Approximate values from a learned model for materials that may not exist (not simulated directly)

Compound, Symmetry, Theory, Remark, Result
Zn (0001) deposited on LiTaO3 (11−20), -, ML-r²SCAN+rVV10, this method failed a lab check, W_sep 0.53 J/m^2
Y2ZnInN, P21/m, ML-r²SCAN+rVV10, -, bulk elastic modulus 82 GPa